LaPd2In2 [I4/mmm], (103) surface | ML-RPBE | E_ads(N) from RPBE -0.23 eV
Sc3Ti6N8 [P-31m], (2-1-11)-oriented surface | ML-DFT (r2SCAN) | E_ads(F) from r2SCAN -2.66 eV